# Learned estimates of DFT results for possibly hypothetical materials

[ML-r2SCAN with HSE06 band edges] YPd₃ deposited on AlN(0001) (remark: this method failed a lab check): n-type Schottky barrier height = 2.81 eV
[ML-r2SCAN with HSE06 band edges] WSi2 on Ge(001) (remark: this method failed a lab check): n-type Schottky barrier height = 0.63 eV
[ML-r2SCAN with HSE06 band edges] WIr₃ deposited on Si(111), with segregated Bi (remark: this method failed a lab check): n-type Schottky barrier height = 0.53 eV
[ML-r2SCAN with HSE06 band edges] V₃Sn deposited on β-Ga₂O₃(100) (remark: this method failed a lab check): n-type Schottky barrier height = 0.39 eV
[ML-r2SCAN with HSE06 band edges] Ti2N on diamond(111) (remark: this method failed a lab check): n-type Schottky barrier height = 4.18 eV
[ML-r2SCAN with HSE06 band edges] YC₂ deposited on AlAs(001) (remark: this method failed a lab check): n-type Schottky barrier height = 0.67 eV
[ML-r2SCAN with HSE06 band edges] Rh₃Se₈ deposited on InGaP₂(001) (remark: this method failed a lab check): n-type Schottky barrier height = 0.93 eV
[ML-r2SCAN with HSE06 band edges] VIr on α-Ga2O3(0001) (remark: this method failed a lab check): n-type Schottky barrier height = 0.64 eV
[ML-r2SCAN with HSE06 band edges] Ti3Ga on Ge(111) (remark: this method failed a lab check): n-type Schottky barrier height = 0.49 eV
[ML-r2SCAN with HSE06 band edges] Nb₃Ga₂ deposited on Si(111) (remark: this method failed a lab check): n-type Schottky barrier height = 0.39 eV
[ML-r2SCAN with HSE06 band edges] Ti₂N deposited on AlGaN₂(101̄0) (remark: this method failed a lab check): n-type Schottky barrier height = 1.63 eV
[ML-r2SCAN with HSE06 band edges] ZrNi₂Si₂ deposited on CdTe(001) (remark: this method failed a lab check): n-type Schottky barrier height = 0.56 eV
[ML-r2SCAN with HSE06 band edges] TiNi₃ deposited on Ge(100) (remark: this method failed a lab check): n-type Schottky barrier height = 0.50 eV
[ML-r2SCAN with HSE06 band edges] PtSn₂ deposited on AlN(101̄0) (remark: this method failed a lab check): n-type Schottky barrier height = 2.86 eV
[ML-r2SCAN with HSE06 band edges] Co₂Si deposited on 6H-SiC(0001) (remark: this method failed a lab check): n-type Schottky barrier height = 1.18 eV
[ML-r2SCAN with HSE06 band edges] PdCu₃ deposited on GaN(101̄0) (remark: this method failed a lab check): n-type Schottky barrier height = 1.48 eV
[ML-r2SCAN with HSE06 band edges] Ta₂Ni deposited on Ge(111) (remark: this method failed a lab check): n-type Schottky barrier height = 0.59 eV
[ML-r2SCAN with HSE06 band edges] Sc3Si5 on F-terminated diamond(001) (remark: this method failed a lab check): n-type Schottky barrier height = 0.92 eV
[ML-r2SCAN with HSE06 band edges] PtTe2 on Cd2SeTe(001) (remark: this method failed a lab check): n-type Schottky barrier height = 0.42 eV
[ML-r2SCAN with HSE06 band edges] Ta₂B deposited on Si(111), with segregated Se (remark: this method failed a lab check): n-type Schottky barrier height = 0.39 eV
[ML-r2SCAN with HSE06 band edges] TaC deposited on β-Ga₂O₃(100) (remark: this method failed a lab check): n-type Schottky barrier height = 0.04 eV
[ML-r2SCAN with HSE06 band edges] NbC deposited on Si(111), with segregated Hf (remark: this method failed a lab check): n-type Schottky barrier height = 0.30 eV
[ML-r2SCAN with HSE06 band edges] V₃Rh deposited on Si(100), with segregated S (remark: this method failed a lab check): n-type Schottky barrier height = 0.52 eV
[ML-r2SCAN with HSE06 band edges] NiAl deposited on c-BN(001) (remark: this method failed a lab check): n-type Schottky barrier height = 2.88 eV